Machine-learning estimates, not calculations

We ran surrogate r2SCAN+rVV10 on chalcopyrite CaGeN2(110) covered by bcc Mo(110) (remark: this method failed a lab check: work of separation) and found that its work of separation is 2.7 J/m².

We ran surrogate r2SCAN+rVV10 on C2/m NbAs2(20-1) on Pnma PtSi(011) and found that its work of separation is 1.8 J/m².

When the RuB2(110)/Fe(110) interface is calculated with surrogate r2SCAN+rVV10 (remark: this method has passed no lab check, and failed one on pairs that react), the work of separation is 4.6 J/m².

When tetragonal Nd2O2Te(103) covered by β′-TaRu(101) is calculated with surrogate r2SCAN+rVV10 (remark: this method failed a lab check: work of separation), the work of separation is 1.9 J/m².

We ran surrogate r2SCAN+rVV10 on hexagonal Cd(0001) covered by rhombohedral PtTe(0001) and found that its work of separation is 0.7 J/m².

We ran surrogate r2SCAN+rVV10 on Pnma CaZrO3(010) on P-3m1 SrMg2Bi2(0001) and found that its work of separation is 1.3 J/m².

We ran surrogate r2SCAN+rVV10 on the LaInO3(100)/Hf(0001) interface (remark: this method failed a lab check: a work of adhesion's change between two substrates) and found that its work of separation is 3.9 J/m².

We ran surrogate r2SCAN+rVV10 on tetragonal PdS(001) covered by orthorhombic NbB(010) (remark: this method failed a lab check: work of separation) and found that its work of separation is 4.1 J/m².

When R-3m Y2C(10-14) on Fm-3m NbC(100) is calculated with surrogate r2SCAN+rVV10, the work of separation is 2.3 J/m².

We ran surrogate r2SCAN+rVV10 on orthorhombic SrSnO3(001) covered by tetragonal InGaP2(100) [zincblende (110)] and found that its work of separation is 1.5 J/m².

We ran surrogate r2SCAN+rVV10 on C40 NbGe2(10-10) covered by L12 Ni3Si(110) and found that its work of separation is 4.3 J/m².

When P6/mmm YGa2(11-20) on I4/mmm Pt2Si(112) is calculated with surrogate r2SCAN+rVV10, the work of separation is 2.8 J/m².